Learned estimates of DFT results

[ML-r²SCAN] LiCdInO3 (Imm2): bulk elastic modulus = 125 GPa
[ML-r²SCAN+rVV10] CaMgB14 (Imma, #74): bulk elastic modulus = 193 GPa